Machine-learning estimates, not calculations

o-hafnium oxide (space group No. 29), niobium–tellurium defect pair (Nb_Hf–Te_O) by surrogate DFT-HSE06 (remark: shallow levels aren't counted) -> trap level E_t − E_v (5-/4-) 5.92 eV
4H-SiC (space group P63mc), O on C's site next to Sc on Si's site by estimated DFT-HSE06 (remark: shallow levels aren't counted) -> trap level E_t − E_v (-/0) 2.76 eV
theta-alumina, beryllium–lanthanum defect pair (Be_Al–La_Al) by ML-DFT-HSE06 -> binding energy E_b for E_F at midgap (energy cost of separating the pair) 0.37 eV
SiO2 (space group P3221), Ga migration by the interstitial mechanism, α-quartz, charge +1 by ML-estimated DFT-r2SCAN -> migration barrier 0.24 eV